These calculated values have been blurred a little, so none is exact.

In approximate DFT-r2SCAN, the top of the highest hop in which the guest moves associated with O-vacancy-assisted migration of O-site Cl in tetragonal tin(II) oxide (charge state +1) is about 0.05 eV.
Modelling Cu migration by the vacancy mechanism in Pt (Fm-3m, fcc, on Pt's site, paired with a vacancy of Pt) with approximate DFT-r2SCAN, one finds that the activation energy of diffusion is 1.96 eV.
We report the approximate DFT-HSE06 transition level above valence band (+1/0) for C on S's site next to Re on Mo's site in 2H-MoS2 (P63/mmc) as about 0.52 eV.
For Pb-doped Au at 650 K, approximate DFT-r2SCAN gives the free energy of segregation to grain boundaries as about -0.61 eV.
Property: segregation energy from the bulk; system: substitutional Ga on Ge site 7 (7 Ti and 1 Ge neighbors) in the film of the amorphous Ti<sub>0.50</sub>Ge<sub>0.50</sub>/Ge contact (sample 1); approximate r2SCAN (VASP, relaxed, datasets: semicore) value: about 0.40 eV.
Applied to Al on Ti's site next to Nb on Ti's site in anatase TiO2 (I41/amd), approximate DFT-HSE06 gives the binding energy (positive if they attract) (between neutral defects) as 2.7 eV.
For reference, the approximate DFT-r2SCAN top of the highest hop in which the guest moves for Cd-vacancy-assisted migration of Cd-site In in cadmium(II) telluride (charge state -1) is about 0.92 eV.
As for Pd on Si's site next to interstitial H in diamond cubic Si (Fd-3m), the binding energy (positive if they attract) (between neutral defects) with approximate DFT-HSE06 comes out at 1.8 eV.
If approximate DFT-HSE06 is used for the interface of Si0.5Ge0.5 on Si(111) (remark: the alloy is an ordered stand-in), the resulting valence band offset (Si0.5Ge0.5 less Si) is about 0.62 eV.
According to approximate DFT-r2SCAN, the segregation energy (from the interior of GaN) for the Al<sub>0.25</sub>Ga<sub>0.75</sub>N/GaN(0001) heterojunction with an interfacial F interstitial (2.85·10¹⁴ at./cm²) equals about -0.20 eV.
